Estimates, from a fitted model

# ML-estimated c lattice parameter [Å]; ML-estimated atomic volume [Å³ per atom]
R3̄m Rh₃S₂Sr₂: 15.5, 20.0
P42/n La4Mo2O11: 8.8, 14.70
P6₃/mmc Fe₀.₀₂Co₁.₆₈Sn: 7.2, 14.43
I4₁/acd SiSn₈Ir₄: 14.4, 20.0
I4/mmm CsAg₂Ge₂: 13.2, 26.5
R-3m GeNCl: 19.0, 18.51
R3̄ LiPCl₆: 16.1, 23.3
R32 NdFe₃(BiO₃)₄: 12.0, 13.45
P-6m2 LiIr0.9Rh0.1: 6.4, 13.41
P6₃ As₀.₇P₀.₃I₃: 16.9, 40.6
R-3 Pr4Ti3O12: 18.2, 12.24
R3̄ FeV₃H₆O₆: 8.5, 8.22
I4/mmm La₁.₆₈Sr₁.₃₂Mn₂O₇: 14.1, 12.86
P-3m1 Co2Hg7: 5.6, 20.4
P6₃/mmc Zr₂Al₀.₈₆Sb₀.₁₄C: 18.6, 17.16
P-421m Sr2CdSi2O7: 5.1, 14.04